compound & space group & theory & remark & highest phonon wavenumber at q = 0 (without LO–TO splitting) [1/cm] \\
\hline
RbUOsO$_{6}$ & No. 74 & ML-r²SCAN & without LO-TO splitting & 845 \\
Na$_{8}$Sr$_{4}$SnGe$_{3}$S$_{16}$ & No. 62 & ML-r2SCAN+rVV10 & without LO-TO splitting & 412 \\
Rb4BiGa(IO3)10 & C2 & ML-r²SCAN & without LO-TO splitting & 836 \\
Pr2NbO4(AsO4) & I-4m2 & ML-PBE0 & without LO-TO splitting & 909 \\
Mn2ZrMoO8 & Cmmm & ML-r2SCAN+U & without LO-TO splitting & 799 \\
Zr$_{3}$NbC$_{4}$ & No. 12 & ML-r²SCAN & without LO-TO splitting & 677 \\
Ca$_{5}$SnTe$_{6}$ & No. 12 & ML-r2SCAN+rVV10 & without LO-TO splitting & 200 \\
Cu2NiGeMoO8 & P-1 & ML-r²SCAN & without LO-TO splitting & 857 \\
CdSi$_{2}$O$_{5}$ & No. 63 & ML-HSE06 & without LO-TO splitting & 1108 \\
Cs$_{2}$Se$_{3}$ & No. 36 & ML-r2SCAN+rVV10 & without LO-TO splitting & 245 \\
Yb3Mg2CoC3N8 & P2/m & ML-r²SCAN & without LO-TO splitting & 2135 \\
Hf$_{7}$CdGa$_{7}$SiNi$_{16}$ & No. 225 & ML-r²SCAN & without LO-TO splitting & 282 \\
Sr$_{2}$PtH$_{6}$ & No. 64 & ML-r²SCAN & without LO-TO splitting & 2018 \\
AgGaSSe & Cc & ML-r2SCAN+rVV10 & without LO-TO splitting & 346 \\
Ba3SrGd2Ta2O12 & Pn-3m & ML-HSEsol & without LO-TO splitting & 857 \\
InSb$_{2}$Pd$_{15}$Pt$_{3}$ & No. 12 & ML-r²SCAN & without LO-TO splitting & 216 \\
Ti12V9Ga4Ge3 & R3m & ML-r²SCAN & without LO-TO splitting & 320 \\
Cs$_{2}$K$_{3}$Rb$_{4}$Al$_{9}$F$_{36}$ & No. 2 & ML-r²SCAN & without LO-TO splitting & 716 \\
YTaO$_{4}$ & No. 13 & ML-HSE06 & without LO-TO splitting & 833 \\
LiCu$_{2}$NbS$_{4}$ & No. 82 & ML-r²SCAN & without LO-TO splitting & 458 \\
Y$_{7}$SiB$_{7}$O$_{23}$ & No. 5 & ML-PBE0 & without LO-TO splitting & 1296 \\
Sr$_{3}$YZrScSnN$_{6}$ & No. 11 & ML-r²SCAN & without LO-TO splitting & 622 \\
CsZnScSe$_{2}$S & No. 63 & ML-B3LYP & without LO-TO splitting & 328 \\
NiAl$_{2}$HfO$_{6}$ & No. 146 & ML-r2SCAN+U & without LO-TO splitting & 752 \\
CoAgSn3Se8 & Pnma & ML-r²SCAN & without LO-TO splitting & 264 \\
NaLaGe$_{2}$O$_{6}$ & No. 5 & ML-r²SCAN & without LO-TO splitting & 854 \\
Sr$_{5}$OSe$_{4}$ & No. 79 & ML-r2SCAN+rVV10 & without LO-TO splitting & 276 \\
PuF4 & P42/m & ML-r²SCAN & without LO-TO splitting & 538 \\
Mg$_{2}$RuO$_{4}$ & No. 91 & ML-r²SCAN & without LO-TO splitting & 690 \\
Rb2ZnGe & Cmcm & ML-r²SCAN & without LO-TO splitting & 249 \\
CdGePdO$_{4}$ & No. 91 & ML-r2SCAN+U & without LO-TO splitting & 706 \\
La$_{2}$Ge$_{4}$CN$_{6}$ & No. 14 & ML-r²SCAN & without LO-TO splitting & 1046 \\